Mn2Ti3SnO12 (C2/m) by ML-r2SCAN+U -> hole mass 2.15 m_e
Na3K2NpO6 (C2/m) by ML-r2SCAN -> hole mass 5.5 m_e